Surrogate-model predictions

P4/mmm CoPt(001) on P63/mcm Y5Ge3(10-10); ML-r2SCAN+rVV10; work of separation: 3.9 J/m²
WC(11-20) (P-6m2) on ZrMo₂O₈(20-1) (C2/c); ML-r2SCAN+rVV10 (remark: this method failed a lab check: work of separation); work of separation: 2.1 J/m²
Ir(001) coating on lithiophosphate-structured Li₃PO₄(110); ML-r2SCAN+rVV10 (remark: this method failed a lab check: a work of adhesion's change between two substrates); work of separation: 0.7 J/m²
Ta₂Se₃(10-1) (P2₁/m) on Mg₃P₂(110) (Ia-3); ML-r2SCAN+rVV10 (remark: this method failed a lab check: work of separation); work of separation: 0.5 J/m²
Mo₃Ge(110) (Pm-3n) on TiAl₃(112) (I4/mmm); ML-r2SCAN+rVV10; work of separation: 4.1 J/m²
HfIr₃(110) (Pm-3m) on BaZnF₄(110) (Cmc2₁); ML-r2SCAN+rVV10 (remark: this method failed a lab check: work of separation); work of separation: 2.1 J/m²
Pd₁₃Te₃(111) (Fd-3m) on Be(10-11) (P6₃/mmc); ML-r2SCAN+rVV10; work of separation: 3.7 J/m²
CoSi(100) (P2₁3) on LaGa₂(0001) (P6/mmm); ML-r2SCAN+rVV10; work of separation: 2.8 J/m²